Formula  Symmetry  System  Theory  Remark  Result
C6H3TiN2O5  C2/c  -  ML-r2SCAN+rVV10  -  bulk modulus B 21 GPa
NiPtIn2  P4/mmm  -  ML-r2SCAN  -  solar energy absorption of an opaque layer 38.1 %
CdInSbSe  #160  -  ML-r2SCAN+rVV10  -  band gap pressure coefficient 53 meV/GPa
ScTa2DyN2  P-31m  -  ML-revTPSS  -  crystallographic density Dx 11.3 g/cc
HfTi₅Zn₂NiRh₈  #12  -  ML-r2SCAN  -  maximum sphere-projected spin moment 0.57 μB
Ti₂AlNi₄W₁₂N₂  #115  -  ML-r2SCAN  -  unscreened Drude plasma energy 2.45 eV
AlHg₂BS₄  #82  -  ML-r2SCAN  -  estimated direct gap Eg,dir with spin-orbit coupling included 1.51 eV
CaSr2MnCl8  C2  -  ML-r2SCAN shifted to the HSE06 gap + SOC  -  real part of the refractive index for E ∥ c at 589 nm 1.73
Zn₅Ga  #65  -  ML-r2SCAN  -  universal anisotropic index 3.9
Fe6SGaN2  Fm-3m  -  ML-r2SCAN  -  degree of spin polarization of the current 0 %
BaAu₂BiSb  #81  -  ML-r2SCAN+rVV10  -  E_form (SOC) -0.59 eV per atom
amorphous (HfO₂)₀.₇₇(TiO₂)₀.₂₃  -  -  ML-r2SCAN with HSE06's shift  a learned potential made the glass; this method failed a lab check  n at 633 nm 2.163
NaLaRuH₆  #216  -  ML-HSE06+D3, of the electrons alone, at long wavelengths  -  n 2.16
BaB₅C₂N₃  #63  neutral missing nitrogen atom  ML-r2SCAN  -  total magnetic moment change ΔM upon vacancy formation 1.015 μB
BaLa₄Al₄TiO₁₅  #65  -  ML-r2SCAN + SOC  -  r2SCAN band gap with spin-orbit coupling 3.05 eV
P63mc GaN(10-10) on Pmmm KAuO2(001)  -  -  ML-r2SCAN+rVV10 with HSE06 band edges  -  conduction band offset Ec(GaN) − Ec(KAuO₂) -1.38 eV
YSc3Pt2  Pc  -  ML-r2SCAN  -  633 nm reflectance 51.5 %
C₄H₂₀ClO₄P  #88  -  ML-r2SCAN+rVV10  -  universal anisotropic index 0.78
Na₃Co₂BiO₆  #12  -  ML-r2SCAN+U  -  highest lattice vibrational frequency 583 cm-1
Na2Ti(BrO3)6  R-3  -  ML-HSE06  -  estimated Eg^dir 4.34 eV
GdCo₃(BO₃)₄  #155  -  ML-r2SCAN+U  -  me* (∥ ab) 6.4 mₑ
NbAu₂Zn  #123  -  ML-r2SCAN  -  absorption cross section per particle volume (C_abs/V) for a small sphere immersed in water, 400 to 700 nm 17.4 μm²/μm³
In₂TiIr₃  #123  -  ML-r2SCAN  -  maximum ρλ over the transport axes 18.0 ×10⁻¹⁶ Ω m²
K₂SiS₃  #12  -  ML-r2SCAN+rVV10  -  valence-band separation Ev1 − Ev2 0.024 eV
film of cubic SrO(100) on orthorhombic Sb₂S₃(101)  -  -  ML-r2SCAN+rVV10 with HSE06 band edges  -  conduction band offset Ec(SrO) − Ec(Sb₂S₃) 3.25 eV
Ca2Zn5Ge  R-3  -  ML-r2SCAN  -  ε″ (interband, 2 eV) 20.8
IrTaO₄  #13  -  ML-r2SCAN  -  separation of the two highest valence bands in the VBM spin channel 0.098 eV
InBiF₄  #14  -  ML-r2SCAN  -  band gap Eg neglecting spin-orbit coupling (r2SCAN) 2.87 eV
BaSrRu₂Cl₅F₅  #2  -  ML-r2SCAN  -  largest phonon DOS gap 36 cm-1
TaON  #11  -  ML-r2SCAN  -  valence-band separation Ev1 − Ev2 0.232 eV
Sc₆Si₂Te₃S  #12  -  ML-r2SCAN  -  reflectance dip wavelength 451 nm
Sc₃Lu₅O₁₂  #230  at 300 K  ML-r2SCAN  -  median group speed of heat-conducting phonon modes 2.63 km/s